Estimated by a model fitted to DFT

[ML-estimated HSE06] wurtzite ZnO, Li on the Zn site next to an extra, interstitial Mn atom (remark: shallow levels aren't counted): +1/0 level relative to the VBM = 2.22 eV